Surrogate-model predictions

When the BaSb2O6(11-20) [P-31m]/MgH2(100) [P4_2/mnm] interface is calculated with estimated r²SCAN+rVV10, the separation work is 1.74 J/m^2.

When R-3m PdCoO2(01-12) on Fm-3m CoSi2(111) is calculated with estimated r²SCAN+rVV10, the separation work is 2.24 J/m^2.

When P6/mmm LaGa2(10-11) on R-3m CdCN2(01-12) is calculated with estimated r²SCAN+rVV10 (remark: this method failed a lab check: work of separation), the separation work is 1.15 J/m^2.

When the ZrB2(0001) [P6/mmm]/CdSe(0001)A [P6_3mc] interface is calculated with estimated r²SCAN+rVV10 (remark: this method failed a lab check: work of separation), the separation work is 2.92 J/m^2.

We ran estimated r²SCAN+rVV10 on I4/mcm CoSn2(101) on Fm-3m ScSb(100) and found that its separation work is 0.95 J/m^2.

We ran estimated r²SCAN+rVV10 on the Cu3Al(100) [Pmmn]/PtIn2(111) [Fm-3m] interface and found that its separation work is 1.95 J/m^2.

We ran estimated r²SCAN+rVV10 on the ZrRu(110) [Pm-3m]/SmSI(0001) [R-3m] interface (remark: this method failed a lab check: work of separation) and found that its separation work is 0.96 J/m^2.

We ran estimated r²SCAN+rVV10 on the ScSb(100) [Fm-3m]/Cu2CdSnTe4(001) [I-42m] interface (remark: this method failed a lab check: work of separation) and found that its separation work is 0.56 J/m^2.

When the WTe2(001) [Pmn2_1]/Mo3B2(110) [P4/mbm] interface is calculated with estimated r²SCAN+rVV10, the separation work is 1.59 J/m^2.

We ran estimated r²SCAN+rVV10 on YB-terminated YB2(11−21) covered by Au(111) (remark: this method has passed no lab check, and failed one on pairs that react) and found that its ideal work of separation (W_sep) is 2.48 J/m^2.

We ran estimated r²SCAN+rVV10 on the TiSi2(001) [Fddd]/Cu3Au(111) [Pm-3m] interface and found that its separation work is 2.93 J/m^2.

We ran estimated r²SCAN+rVV10 on the Al(111) [Fm-3m]/ZrSi(001) [Cmcm] interface and found that its separation work is 2.41 J/m^2.

When the Cu(111) [Fm-3m]/CdSe(0001)A [P6_3mc] interface is calculated with estimated r²SCAN+rVV10 (remark: this method failed a lab check: work of separation), the separation work is 1.31 J/m^2.

When the NiSi(001) [Pnma]/SrSn(010) [Cmcm] interface is calculated with estimated r²SCAN+rVV10, the separation work is 1.61 J/m^2.

When Pd(111) on MgTiO3(10−14) (ilmenite structure) is calculated with estimated r²SCAN+rVV10 (remark: this method failed a lab check: a work of adhesion's change between two substrates), the ideal work of separation (W_sep) is 1.16 J/m^2.

We ran estimated r²SCAN+rVV10 on the Ta4N5(001) [I4/m]/In(001) [I4/mmm] interface and found that its separation work is 1.23 J/m^2.

When the Nb2O5(100) [C2/c]/SrCu2O2(100) [I4_1/amd] interface is calculated with estimated r²SCAN+rVV10, the separation work is 1.46 J/m^2.

When the V3Si(100) [Pm-3n]/ScAlCO(01-12) [R-3m] interface is calculated with estimated r²SCAN+rVV10 (remark: this method failed a lab check: work of separation), the separation work is 2.05 J/m^2.

We ran estimated r²SCAN+rVV10 on the Si3N4(10-10) [P31c]/AlInP2(112) [P-4m2] [zincblende (110)] interface and found that its separation work is 1.96 J/m^2.

When the Mo3Ge(110) [Pm-3n]/YSi2(10-10) [P6/mmm] interface is calculated with estimated r²SCAN+rVV10, the separation work is 4.78 J/m^2.

When Fd-3m LaNi2(111) on P-6m2 TaN(11-20) is calculated with estimated r²SCAN+rVV10, the separation work is 3.47 J/m^2.

We ran estimated r²SCAN+rVV10 on the YSi2(001) [I4_1/amd]/AgScO2(0001) [R-3m] interface (remark: this method failed a lab check: work of separation) and found that its separation work is 1.99 J/m^2.

We ran estimated r²SCAN+rVV10 on Cmcm CaAg(010) on Fddd RuAl2(111) (remark: this method failed a lab check: work of separation) and found that its separation work is 1.66 J/m^2.

When the Bi2O2Se(112) [I4/mmm]/InSe(0001) [P6_3/mmc] interface is calculated with estimated r²SCAN+rVV10, the separation work is 0.32 J/m^2.